ML estimates for materials that may not exist (not calculations):

- I4/mcm W5Si3(110) on R-3m Al4C3(0001): ML-r2SCAN+rVV10 (remark: this method failed a lab check) work of separation (WoS) 1.95 J/m²
- SrF2(110)/CuGaS2(110) interface: ML-r2SCAN+rVV10 (remark: this method failed a lab check) work of separation (WoS) 0.68 J/m²
- PdSi(111)/GaAs(110) interface, fit 4: ML-r2SCAN+rVV10 (remark: this method failed a lab check) work of separation (WoS) 1.40 J/m²
- TbMg(110)/LaZn(110) interface: ML-r2SCAN+rVV10 (remark: this method failed a lab check) work of separation (WoS) 2.00 J/m²
- P-6m2 WC(10-10) on Cmcm HfGe2(021): ML-r2SCAN+rVV10 (remark: this method failed a lab check) work of separation (WoS) 2.77 J/m²
- Nb3B4(001)/cubic ZrO2(111) interface, fit 2: ML-r2SCAN+rVV10 (remark: this method failed a lab check) work of separation (WoS) 2.09 J/m²
- SrIn2P2(0001)/FePd(101) interface: ML-r2SCAN+rVV10 (remark: this method failed a lab check) work of separation (WoS) 2.56 J/m²
- TiB2(10-11)/CuAl(11-2) interface: ML-r2SCAN+rVV10 (remark: this method failed a lab check) work of separation (WoS) 3.04 J/m²
- In(101)/CaNb2O6(110) interface: ML-r2SCAN+rVV10 (remark: this method failed a lab check) work of separation (WoS) 0.51 J/m²
- Cr2AlC(0001)/MgI2(0001) interface: ML-r2SCAN+rVV10 (remark: this method failed a lab check) work of separation (WoS) 0.58 J/m²
- HfC(100)/Nb5Te4(100) interface: ML-r2SCAN+rVV10 (remark: this method failed a lab check) work of separation (WoS) 0.60 J/m²
- Cu6Sn5(110)/Pt5Se4(001) interface: ML-r2SCAN+rVV10 (remark: this method failed a lab check) work of separation (WoS) 1.52 J/m²
- FeCo(110)/PbSe(100) interface: ML-r2SCAN+rVV10 (remark: this method failed a lab check) work of separation (WoS) 1.68 J/m²
- Rb2ZnCl4(011)/Zr3GeO8(001) interface: ML-r2SCAN+rVV10 (remark: this method failed a lab check) work of separation (WoS) 0.47 J/m²
- cubic ZrO2(111)/MgB9N(10-11) interface: ML-r2SCAN+rVV10 (remark: this method failed a lab check) work of separation (WoS) 2.09 J/m²
- cubic CdS(110)/Cr2AlC(0001) interface: ML-r2SCAN+rVV10 (remark: this method failed a lab check) work of separation (WoS) 2.72 J/m²
- Al(111)/NaYS2(10-14) interface: ML-r2SCAN+rVV10 (remark: this method failed a lab check) work of separation (WoS) 0.60 J/m²
- P3121 AlPO4(0001) on Pm-3m PrCd(100): ML-r2SCAN+rVV10 (remark: this method failed a lab check) work of separation (WoS) 2.80 J/m²
- Zr(0001)/Ca(111) interface: ML-r2SCAN+rVV10 (remark: this method failed a lab check) work of separation (WoS) 1.96 J/m²
- Cr2AlC(0001)/Pb(111) interface: ML-r2SCAN+rVV10 (remark: this method failed a lab check) work of separation (WoS) 2.76 J/m²
- LiCl(100)/K2Se(110) interface: ML-r2SCAN+rVV10 (remark: this method failed a lab check) work of separation (WoS) 0.29 J/m²
- TiGe2(001)/CdAs2O6(10-10) interface, fit 2: ML-r2SCAN+rVV10 (remark: this method failed a lab check) work of separation (WoS) 2.36 J/m²
- Nb2C(100)/TiAl3(001) interface: ML-r2SCAN+rVV10 (remark: this method failed a lab check) work of separation (WoS) 3.78 J/m²
- PrMg(100)/Bi2O2S(110) interface: ML-r2SCAN+rVV10 (remark: this method failed a lab check) work of separation (WoS) 3.17 J/m²